Formula; Symmetry; System; Theory; Remark; Result
tetragonal CaYAlHfO6; P4/mmm, #123; 300 K; ML-r²SCAN; -; lattice thermal conductivity κ_pure of isotopically pure material 3.5 W/m-K
NiAl(110)/Mo-terminated A15-structured Mo3Si(110); -; -; ML-r²SCAN+rVV10; this method failed a lab check; work of separation W_sep 3.81 J/m²
orthorhombic lithium orthoniobate (Li3NbO4); Pmn21, #31; -; ML-r²SCAN+rVV10; -; predicted VBM–CBM gap 5.74 eV
orthorhombic LaYCr4Pd5Pt5; Cmmm, #65; -; ML-r²SCAN; -; ω_p 2.68 eV
orthorhombic AlMo3N5; Cmc21, #36; -; ML-r²SCAN; -; predicted VBM–CBM gap 0.00 eV
tetragonal Sr3Ta13O20; I41/a, #88; -; ML-r²SCAN; -; resistivity ρ at 300 K 108 μΩ cm
monoclinic BiGaCr2S6; P21/m, #11; -; ML-HSE; -; predicted VBM–CBM gap 1.98 eV
C8H16N2O6Zn; P21/c; -; ML-r²SCAN+rVV10; -; hole effective mass 6.4 m_0